{"formula": "tetragonal Ba2SrUO6", "sg": "I4/mmm", "xc": "ML-HSE06", "reflectance below the gap": 0.099}
{"formula": "K3InAg2Bi2O7", "sg": "P21/c", "xc": "ML-HSE06", "reflectance below the gap": 0.114}
{"formula": "rhombohedral SmSI", "sg": "R-3m", "xc": "ML-HSE06", "reflectance below the gap": 0.134}
{"formula": "CsNaCeF6", "sg": "P-31c", "xc": "ML-HSE06", "reflectance below the gap": 0.0306}